These calculated values have been blurred a little, so none is exact.

Evaluating the impurity segregation energy from the bulk for the P-on-Si substitution with 4 Co and 2 Si neighbours in the film of the a-Co0.50Si0.50-on-Si contact (site 2, sample 1) with approximate HSE06 (Ansatz, unrelaxed, k points: 2) gives -0.30 eV.
Next is Hg in Ru at 600 K, where approximate r2SCAN puts the lowest site segregation energy ΔE_seg at about -1.35 eV.
Note that the approximate r²SCAN+rVV10 with HSE06 band edges valence band lineup (PtAs2 measured from Zn2SnO4) for pyrite-type PtAs2(100) deposited on orthorhombic Zn2SnO4(001) [spinel (100)] is about 2.2 eV.
Here the E(d = 5.68 Å) − E(nearest pair) for q = -2 (lowest found) for the In_Ge–Ga_Ge pair in α-Ge is given by approximate r2SCAN as about -0.7 eV.
Within approximate HSE06, the complex binding energy (neutral defects, energy released on pairing) for Sr on Hf's site next to interstitial Li in monoclinic HfO2 (P21/c) (remark: the host may rearrange around Sr_Hf(0)) comes to about 4.9 eV.
The approximate r²SCAN+rVV10 with HSE06 band edges prediction for the conduction band lineup (BN measured from K2Se3) of c-BN(110) deposited on orthorhombic K2Se3(010) is about 2.7 eV.
With exchange and correlation described by approximate HSE06 (VASP, unrelaxed), the shift in the Schottky barrier for electrons for S for Si in plane 5 (site 4, with 4 Si as neighbours) at a contact of amorphous Ti0.50(Si,Ge)0.50 on Si0.5Ge0.5, wide sample 5 is -0.78 eV.
The short answer is that the approximate r²SCAN+rVV10 with HSE06 band edges conduction band lineup (MgTe2O5 measured from Ba2ZrO4) for orthorhombic MgTe2O5(110) deposited on tetragonal Ba2ZrO4(110) is about 0.4 eV.
